Estimated by a model fitted to DFT

zinc-blende ZnS, extra Cr atom between lattice sites as a nearest neighbour of one Al atom in place of a host Zn atom by ML-predicted HSE06 -> binding energy with the Fermi level at the valence band's top -0.94 eV
diamond cubic Si (Fd3̄m, cubic), vanadium interstitial neighboring the copper interstitial by ML-predicted HSE06 hybrid DFT (remark: shallow levels aren't counted) -> (+/2+) double donor level above the valence band 0.48 eV
Hf0.5Zr0.5O2 in hafnia's polar orthorhombic form, with Hf and Zr in alternate (001) planes, Na occupying one Hf site immediately neighbouring In occupying one Zr site by ML-HSE06 -> defect-pair binding energy for In_Zr(-1) + Na_Hf(-1) → In_Zr–Na_Hf(-2) 0.22 eV
2H-AlN, Fe on Al's site next to interstitial O by ML-HSE06 (remark: shallow levels aren't counted) -> transition level above valence band (-2/-3) 4.63 eV
monoclinic HfO2, substitutional W on the Hf sublattice paired with a Na interstitial by ML-estimated HSE06 -> binding energy (positive if they attract) (between neutral defects) 1.14 eV
monoclinic ZrO2, Be_Zr-C_O complex by ML-estimated HSE06 -> defect-pair binding energy for Be_Zr(-2) + C_O(+6) → Be_Zr–C_O(+4) 4.65 eV
rutile GeO2 (P42/mnm), complex of chlorine replacing an oxygen atom and silicon substituting for oxygen by ML-estimated HSE06 -> binding energy (attraction positive) for Cl_O(+1) + Si_O(+2) → Cl_O–Si_O(+3) -0.1 eV
CaF2, interstitial Si with charge -2, fluorite-type by ML-predicted r2SCAN -> migration barrier 1.21 eV
4H-SiC (P63mc), Pt at a site normally held by C as a nearest neighbour of P occupying one Si site by ML-HSE06 -> defect-pair binding energy for P_Si(+1) + Pt_C(0) → P_Si–Pt_C(+1) 0.87 eV
SrTiO3 (I4/mcm), F_O-V_O pair [+3], tetragonal by surrogate r2SCAN -> migration energy 0.69 eV
LaAlO3 (R-3c), Pd_i(0), rhombohedral by surrogate r2SCAN -> diffusion barrier 1.23 eV
hexagonal GaN, As substituting for Ga adjacent to F at an interstitial site by ML-estimated HSE06 -> binding energy (positive if they attract) (between neutral defects) 2.55 eV
bixbyite In2O3, S_O-Si_In complex by ML-predicted HSE06 (remark: shallow levels aren't counted) -> transition level above valence band (+5/+3) 0.81 eV
ZnO, interstitial Sn, q = 0, wurtzite by surrogate r2SCAN -> migration barrier 0.93 eV
zinc-blende InP (F-43m), Mo in place of one In atom beside Ge substituting for In by surrogate HSE06 -> defect-pair binding energy for Ge_In(+1) + Mo_In(+1) → Ge_In–Mo_In(+2) -0.22 eV
c-BN, Na on B's site next to Sb on B's site by ML-estimated HSE06 (remark: shallow levels aren't counted) -> ε(-1/-2) above the valence band maximum 4.9 eV